Predictions of a model fitted to DFT for known or invented materials.

interface of Si0.03125Ge0.96875 with Si0.375Ge0.625, strained to Ge (001) by ML-HSE06 + SOC (remark: this method failed a lab check) -> VBO (Si0.03125Ge0.96875 relative to Si0.375Ge0.625) 0.20 eV
interface of AlAs0.875P0.125 with GaAs0.75P0.25, strained to AlAs (110) by ML-HSE06 + SOC (remark: this method failed a lab check) -> VBO (AlAs0.875P0.125 relative to GaAs0.75P0.25) -0.57 eV
Si0.1875Ge0.8125/Si0.75Ge0.25 on Si(110) by ML-HSE06 + SOC (remark: this method failed a lab check) -> VBO (Si0.1875Ge0.8125 relative to Si0.75Ge0.25) 0.60 eV
ZnTe/AlAs0.875Sb0.125 on Zn0.575Cd0.425Se(001) by ML-HSE06 + SOC (remark: this method failed a lab check) -> VBO (ZnTe relative to AlAs0.875Sb0.125) 0.39 eV
interface of In0.9375Al0.0625As0.875Sb0.125 with Al0.5Ga0.5As0.5625Sb0.4375, strained to InP (001) by ML-HSE06 + SOC (remark: this method failed a lab check) -> VBO (In0.9375Al0.0625As0.875Sb0.125 relative to Al0.5Ga0.5As0.5625Sb0.4375) 0.14 eV
In0.1875Al0.8125As0.75P0.25/Cd0.375Mg0.625S on GaAs(001) by ML-HSE06 + SOC (remark: this method failed a lab check) -> VBO (In0.1875Al0.8125As0.75P0.25 relative to Cd0.375Mg0.625S) 1.69 eV
interface of GaAs0.625P0.375 with MgS0.6875Se0.3125, strained to GaP (001) by ML-HSE06 + SOC (remark: this method failed a lab check) -> VBO (GaAs0.625P0.375 relative to MgS0.6875Se0.3125) 1.99 eV
interface of In0.125Ga0.875As with InP, strained to In0.0625Ga0.9375Sb (001) by ML-HSE06 + SOC (remark: this method failed a lab check) -> VBO (In0.125Ga0.875As relative to InP) 0.53 eV